ML estimates for known or invented materials:

GaSe monolayer supported on Re (10$\bar{1}$0) by ML-r2SCAN+rVV10 -> W$_{ad}$ (unrelaxed) 2.0 J/m^2
BiOCl monolayer supported on ZrC (100) by ML-r2SCAN+rVV10 -> W$_{ad}$ (unrelaxed) 0.4 J/m^2
SnSe monolayer supported on PdTe$_2$ by ML-r2SCAN+rVV10 -> W$_{ad}$ (unrelaxed) 0.4 J/m^2
monolayer h-BN on Mo(110) by ML-r2SCAN+rVV10 -> W$_{ad}$ (unrelaxed) 1.3 J/m^2
SnO monolayer supported on TaN (100) by ML-r2SCAN+rVV10 -> W$_{ad}$ (unrelaxed) 1.6 J/m^2
WS$_2$ monolayer supported on WSi$_2$ (110) by ML-r2SCAN+rVV10 -> W$_{ad}$ (unrelaxed) 0.7 J/m^2
Bi$_2$Se$_3$ monolayer supported on Ti$_2$CCl$_2$ by ML-r2SCAN+rVV10 -> W$_{ad}$ (unrelaxed) 0.2 J/m^2
monolayer MoTe2 on Ag(111) by ML-r2SCAN+rVV10 -> W$_{ad}$ (unrelaxed) 0.8 J/m^2